Surrogate-model predictions

ML-r2SCAN+rVV10 run on cubic Nb₃Pt(110)/fcc Al(100) interface finished: ideal work of separation = 4.04 J m-2
ML-r2SCAN+rVV10 run on tetragonal Ti₄O₅(100)/orthorhombic Fe₃C(110) interface finished: ideal work of separation = 2.93 J m-2
ML-r2SCAN+rVV10 run on Fm-3m Ag(100) on Pm-3m MgPd(100) finished: ideal work of separation = 2.45 J m-2
ML-r2SCAN+rVV10 run on cubic MgPd(111)/rhombohedral RbTmS₂(101̄4) interface (remark: this method failed a lab check: work of separation) finished: ideal work of separation = 1.1 J m-2
ML-r2SCAN+rVV10 run on rhombohedral CaPdF₆(011̄2)/tetragonal AgGaS₂(103) interface finished: ideal work of separation = 0.52 J m-2
ML-r2SCAN+rVV10 run on cubic Co₂MnSi(111)/tetragonal PrSF(001) interface (remark: this method failed a lab check: work of separation) finished: ideal work of separation = 1.95 J m-2
ML-r2SCAN+rVV10 run on RuAl(110) in contact with NiGe(111) (MnP structure) (remark: this method has passed no lab check, and failed one on pairs that react) finished: ideal work of separation = 3.7 J m-2
ML-r2SCAN+rVV10 run on cubic HfO₂(110)/cubic GeTe(110) interface finished: ideal work of separation = 0.8 J m-2
ML-r2SCAN+rVV10 run on hexagonal Pt₂B(0001)/monoclinic SrBi₂O₄(100) interface (remark: this method failed a lab check: work of separation) finished: ideal work of separation = 0.67 J m-2
ML-r2SCAN+rVV10 run on Pnnm Ti2Se(100) on I4/mcm Fe2B(001) finished: ideal work of separation = 4.12 J m-2
ML-r2SCAN+rVV10 run on Fm-3m Cu(111) on R-3c AlF3(01-12) (remark: this method failed a lab check: work of separation) finished: ideal work of separation = 0.36 J m-2
ML-r2SCAN+rVV10 run on hexagonal AlB₂(101̄1)/cubic Ir(100) interface finished: ideal work of separation = 5.06 J m-2
ML-r2SCAN+rVV10 run on hexagonal ZrB₂(112̄0)/tetragonal Ta₂B(101) interface finished: ideal work of separation = 4.68 J m-2
ML-r2SCAN+rVV10 run on P6322 Ni3N(0001) on Im-3m W(110) finished: ideal work of separation = 5.67 J m-2
ML-r2SCAN+rVV10 run on rhombohedral NaHF₂(112̄0)/HfO₂(010) [Pbca] interface finished: ideal work of separation = 1.46 J m-2
ML-r2SCAN+rVV10 run on hexagonal Mg(101̄0)/cubic LiBr(100) interface (remark: this method failed a lab check: work of separation) finished: ideal work of separation = 0.23 J m-2